Estimated by a model fitted to DFT

{"formula": "Ca4Sb2O (001) with a ScRh3 (100) overlayer", "xc": "estimated r2SCAN+rVV10", "remark": "this method failed a lab check: work of separation", "separation work [J m⁻²]": 1.91}